* MgS0.25Se0.6875Te0.0625/In0.875Ga0.125As0.1875P0.8125 on InP(001): ML-HSE06 with spin–orbit coupling (remark: this method failed a lab check) Ec(second layer) - Ec(first layer) -0.85 eV
* Sr4BiSbO in Cmcm: ML-r²SCAN+rVV10 (remark: without LO-TO splitting) highest phonon wavenumber at q = 0 (without LO–TO splitting) 332 1/cm
* O7H14PtN4Hg2 in P21: ML-r²SCAN+rVV10 K0 34.4 GPa
* MnZrN2 in I41/amd, (105) surface: ML-r²SCAN specific surface energy 1.53 J/m²
* BaSrInNbO6 in F-43m, (210) surface, from the bulk band edges: ML-r²SCAN+rVV10 valence band maximum below the vacuum level 5.60 eV
* L12 NbRh3(100)/antiferroelectric lead zirconate (001) Schottky contact: ML-r²SCAN+rVV10 with HSE06 band edges (remark: this method failed a lab check) n-type SBH 0.53 eV
* ordered Ba0.5Sr0.5AgTeF in P4mm, tellurium vacancy (VTe): ML-HSE06 (remark: further charges may be stable) (0/−1) CTL above the VBM 2.13 eV
* LaTa on amorphous HfSiO4 with 7 O/nm² between them: ML-r²SCAN (remark: a learned potential made the glass; this method failed a lab check) effective work function 3.61 eV